These calculated values have been blurred a little, so none is exact

Compound & Symmetry & System & Theory & Remark & Result \\
\hline
α-Al$_{2}$O$_{3}$ & R$\bar{3}$c & Ca$_\text{Al}$–C$_\text{O}$ & approximate HSE06 & C_O–Ca_Al(-3) has rearranged away from the named sites & E$_{b}$ for (C$_\text{O}$-Ca$_\text{Al}$)$^{3-}$ from C$_\text{O}^{2-}$ + Ca$_\text{Al}^{1-}$ (positive means attraction) -0.68 eV \\
wurtzite GaN & - & V$_\text{N}$–Mn$_\text{Ga}$ & approximate HSE06 & - & ε(2+/3+) − E$_{v}$ 0.51 eV \\
2H-Se$_{2}$W & P6$_{3}$/mmc & O$_\text{Se}$–N$_\text{Se}$ & approximate HSE06 & - & E$_{b}$ for (N$_\text{Se}$-O$_\text{Se}$)$^{1-}$ from N$_\text{Se}^{1-}$ + O$_\text{Se}^{0}$ (positive means attraction) 0.3 eV \\
4H-CSi & - & P$_\text{Si}$–Al$_\text{Si}$ & approximate HSE06 & - & E$_{b}$ for Fermi level at the conduction band minimum (positive means attraction) 0.49 eV \\
HfO$_{2}$ & Pca2$_{1}$ & Sr$_\text{Hf}$–Sr$_\text{Hf}$ & approximate HSE06 & - & E$_{b}$ for (Sr$_\text{Hf}$-Sr$_\text{Hf}$)$^{1-}$ from Sr$_\text{Hf}^{1-}$ + Sr$_\text{Hf}^{0}$ (positive means attraction) 0.69 eV \\
β-Ga$_{2}$O$_{3}$ & - & Zn$_\text{Ga}$–S$_\text{O}$ & approximate HSE06 & - & ε(1-/1+) − E$_{v}$ 2.07 eV \\
β-N$_{4}$Si$_{3}$ & - & point defect V$_\text{N}$ & approximate HSE06 & - & ε(1+/3+) − E$_{v}$ 0.73 eV \\
wurtzite AlN & P63mc & Ge on Al's site next to S on N's site & approximate HSE06 & - & E$_{b}$ for Fermi level at the valence band maximum (positive means attraction) -0.87 eV \\
ordered Hf$_{0.5}$Zr$_{0.5}$O$_{2}$ & Pc & C$_\text{O}$–Al$_\text{Zr}$, ordered mixed crystal & approximate HSE06 & the host may rearrange around Al_Zr–C_O(+5); Al_Zr–C_O(+5) may not be converged & ε(3+/5+) − E$_{v}$ 2.39 eV \\
α-quartz SiO2 & P3221 & C on O's site next to S on O's site & approximate HSE06 & - & E$_{b}$ for (C$_\text{O}$-S$_\text{O}$)$^{1+}$ from C$_\text{O}^{1+}$ + S$_\text{O}^{0}$ (positive means attraction) 3 eV \\
m-O$_{2}$Zr & - & C$_\text{O}$–C$_\text{O}$ & approximate HSE06 & a level of C_O–C_O may be missing & ε(0/1+) − E$_{v}$ 4.09 eV \\
diamond cubic Si & - & Cr$_\text{i}$–Sn$_\text{Si}$ & approximate HSE06 & - & E$_{b}$ for (Sn$_\text{Si}$-Cr$_\text{i}$)$^{1+}$ from Sn$_\text{Si}^{0}$ + Cr$_\text{i}^{1+}$ (positive means attraction) -0.02 eV \\